Surrogate-model predictions

{"compound": "β-Ga₂O₃", "space_group": "C2/m", "system": "B-Ga pair (B_Ga–Gaᵢ)", "method": "ML-estimated HSE06", "remark": "shallow levels aren't counted", "transition level above valence band (+3/+1) [eV]": 3.38}
{"compound": "AlN", "system": "Hf replacing Al complexed with vanadium at an interstitial site", "method": "estimated HSE06", "remark": "shallow levels aren't counted", "transition level above valence band (+2/+1) [eV]": 3.32}
{"compound": "monoclinic HfO₂", "system": "Ca-Si pair (CaHf–SiO)", "method": "ML-predicted HSE06", "remark": "shallow levels aren't counted", "transition level above valence band (0/-2) [eV]": 3.53}
{"compound": "Si", "system": "O-Co pair (O_Si–Coᵢ)", "method": "estimated HSE06", "remark": "shallow levels aren't counted", "transition level above valence band (+1/0) [eV]": 0.61}
{"compound": "alpha-quartz SiO₂", "space_group": "P3₂21", "system": "Be-Be pair (BeSi–BeSi)", "method": "surrogate HSE06", "remark": "shallow levels aren't counted", "transition level above valence band (-1/-2) [eV]": 3.42}
{"compound": "monoclinic ZrO₂", "space_group": "P2₁/c", "system": "Cu at an interstitial site complexed with vanadium at an interstitial site", "method": "ML-predicted HSE06", "remark": "shallow levels aren't counted", "transition level above valence band (+1/0) [eV]": 4.39}
{"compound": "wurtzite GaN", "space_group": "P63mc", "system": "interstitial C next to interstitial Li", "method": "surrogate HSE06", "remark": "shallow levels aren't counted", "transition level above valence band (+3/+2) [eV]": 0.63}
{"compound": "3C-SiC", "system": "Cl-Mn pair (Cl_C–Mnᵢ)", "method": "surrogate HSE06", "remark": "shallow levels aren't counted", "transition level above valence band (+4/+3) [eV]": 0.18}
{"compound": "InGaZnO4", "space_group": "P2/m", "system": "Be on Zn's site next to a vacancy of Ga, an ordered alloy", "method": "estimated HSE06", "remark": "shallow levels aren't counted", "transition level above valence band (-2/-3) [eV]": 1.8}